| crystal | symmetry | system | theory | result |
|---|---|---|---|---|
| CaY4InN2 | P-6m2 | - | ML-r2SCAN | Im ε_inter at ħω = 1 eV 23.1 |
| Mg₄RhSn₃ | P4/mmm | - | ML-r2SCAN | DOS at E_F 0.365 per eV per atom |
| Ca₃Ni₂Hg₂As₄ | P3̄m1 | - | ML-r2SCAN | single-crystal elastic constant C11 121 GPa |
| BaCu₂Mg₈ | C2/m | - | ML-r2SCAN | plasmonic FOM (−Re ε/Im ε) at 633 nm 1.05 |
| Au₆YSb | P4/mmm | - | ML-r2SCAN | lightness in the CIE L*a*b* color space 82.8 |
| ordered Ba₀.₅Sr₀.₅Sn₂Ge₂ | P3̄m1 | - | ML-r2SCAN | minimum unscreened ħω_p over polarizations 1.42 eV |
| InGaAs (In fraction 0.0625)–InAlP (In fraction 0.9375) heterointerface, coherently strained to (001)-oriented GaAs | - | - | ML-HSE06+SOC | estimated band gap of the first layer 1.19 eV |
| Rb₂Ni₂ZrS₅ | C2/m | evaluated at temperature T = 300 K | ML-r2SCAN | frequency at 50% cumulative lattice thermal conductivity 56.4 cm^-1 |
| BaCu2Si2O7 | Pnma | - | ML-r2SCAN | electron effective mass along the c axis 11.4 m₀ |
| Ti₃PTcCoO | I4₁md | - | ML-r2SCAN | modulus of the electron spin polarization P(E_F) 2.4 % |
| Pr₂AuP₃ | Pnma | - | ML-r2SCAN | ε_1 at 633 nm 12.4 |
| Ti5Cu3Bi2MoPd4 | Cmcm | - | ML-r2SCAN | volume 16.8 Å³/atom |
| Ti₃Fe₄Si | Im3̄m | - | ML-r2SCAN | Im ε_inter at ħω = 5 eV 12.1 |
| FrRb₂AcF₆ | C2/m | - | ML-r2SCAN | electronic band gap at the r2SCAN level without SOC 5.69 eV |
| Mg₄BeSe₅ | I4̄ | - | ML-r²SCAN+rVV10 and r²SCAN | polaron binding energy E_pol (electron) 30 meV |
| Ni3BiRh2Se6 | R-3 | - | ML-r2SCAN | single-crystal elastic constant C13 62 GPa |